- Bi5B2Te2 (P6/mmm, no. 191), B and Te on each other's sites, charge: 0: ML-r2SCAN site-exchange energy for two neighboring atoms 3.54 eV
- Ra3Ru3N (Fd-3m, no. 227), Ru and Ra on each other's sites, charge: 0: ML-r2SCAN site-exchange energy for two neighboring atoms 3.99 eV
- Ta3RuSi3 (Pnma, no. 62), Ru and Si on each other's sites, charge: 0: ML-r2SCAN site-exchange energy for two neighboring atoms 1.92 eV
- Sc8Ag3 (R-3m), Sc and Ag on each other's sites, charge: 0: ML-r2SCAN site-exchange energy for two neighboring atoms 1.32 eV
- Y2Zn6Ge3 (P-62m, no. 189), Ge and Zn on each other's sites, charge: 0: ML-r2SCAN site-exchange energy for two neighboring atoms 0.96 eV
- C6H6AsBrO3 (P21/c, no. 14), O and As on each other's sites, charge: 0: ML-r2SCAN site-exchange energy for two neighboring atoms 4.49 eV
- V3Fe (Pm-3n, no. 223), Fe and V on each other's sites, charge: 0: ML-r2SCAN site-exchange energy for two neighboring atoms 0.79 eV
- Mg6Bi5 (C2/c, no. 15), Mg and Bi on each other's sites, charge: 0: ML-r2SCAN site-exchange energy for two neighboring atoms 1.34 eV
- Ca8Ti2Au3 (C2/m, no. 12), Au and Ti on each other's sites, charge: 0: ML-r2SCAN site-exchange energy for two neighboring atoms 0.57 eV
- IrLi5 (P6322, no. 182), Li and Ir on each other's sites, charge: 0: ML-r2SCAN site-exchange energy for two neighboring atoms 1.08 eV
- TiV2Au (P42/mmc, no. 131), Au and V on each other's sites, charge: 0: ML-r2SCAN site-exchange energy for two neighboring atoms 0.55 eV
- BGaO3 (R-3c), Ga and B on each other's sites, charge: 0: ML-r2SCAN site-exchange energy for two neighboring atoms 3.64 eV
- orthorhombic Ca2Sn, Sn and Ca on each other's sites, charge: 0: ML-r2SCAN site-exchange energy for two neighboring atoms 4.01 eV
- MgSr3Se4 (P-43m), Sr and Mg on each other's sites, charge: 0: ML-r²SCAN+rVV10 site-exchange energy for two neighboring atoms 1.15 eV
- NbPNCl7 (P21/c, no. 14), Cl and N on each other's sites, charge: 0: ML-r²SCAN+rVV10 site-exchange energy for two neighboring atoms 2.99 eV
- K2Ba2UO2S4 (P-1), Ba and K on each other's sites, charge: 0: ML-r2SCAN site-exchange energy for two neighboring atoms 0.35 eV
- chalcopyrite MgSnP2, Mg and Sn on each other's sites, charge: 0: ML-r2SCAN site-exchange energy for two neighboring atoms 1.18 eV
- La2WO6 (P2/c, no. 13), W and La on each other's sites, charge: 0: ML-r2SCAN site-exchange energy for two neighboring atoms 3.64 eV
- YTeSe (Pnma, no. 62), Te and Y on each other's sites, charge: 0: ML-r2SCAN site-exchange energy for two neighboring atoms 3.29 eV
- CSi (P-1, no. 2), C and Si on each other's sites, charge: 0: ML-r2SCAN site-exchange energy for two neighboring atoms 5.83 eV
- MgBe8P6 (P2/c), Be and P on each other's sites, charge: 0: ML-r2SCAN site-exchange energy for two neighboring atoms 3.33 eV
- Sc5Be5Bi4 (Pnma, no. 62), Sc and Bi on each other's sites, charge: 0: ML-r2SCAN site-exchange energy for two neighboring atoms 2.77 eV
- LiSr2CuP2 (P-6m2, no. 187), Cu and Li on each other's sites, charge: 0: ML-r²SCAN+rVV10 site-exchange energy for two neighboring atoms 0.40 eV
- Ag3Bi (Pmmn, no. 59), Ag and Bi on each other's sites, charge: 0: ML-r2SCAN site-exchange energy for two neighboring atoms 0.64 eV
- MoSiB (Cmcm), Si and Mo on each other's sites, charge: 0: ML-r2SCAN site-exchange energy for two neighboring atoms 3.85 eV
- Ta3Mn8Ga8Si3PdW (I4mm, no. 107), Ta and W on each other's sites, charge: 0: ML-r2SCAN site-exchange energy for two neighboring atoms -0.23 eV
- LiMnBe2V2O11 (P-1), Li and Mn on each other's sites, charge: 0: ML-r2SCAN site-exchange energy for two neighboring atoms 1.91 eV
- SnP3 (R-3m, no. 166), P and Sn on each other's sites, charge: 0: ML-r2SCAN site-exchange energy for two neighboring atoms 0.91 eV
- CoNi3Al8 (Pm-3m, no. 221), Co and Ni on each other's sites, charge: 0: ML-r2SCAN site-exchange energy for two neighboring atoms 0.01 eV
- Sr6BiSc(BO3)6 (R-3, no. 148), Bi and Sr on each other's sites, charge: 0: ML-r2SCAN site-exchange energy for two neighboring atoms 0.54 eV
- Pt3CTe (P21), Pt and C on each other's sites, charge: 0: ML-r2SCAN site-exchange energy for two neighboring atoms 2.59 eV
- BiMnAlS5 (P-1), Bi and Mn on each other's sites, charge: 0: ML-r²SCAN+U site-exchange energy for two neighboring atoms 1.11 eV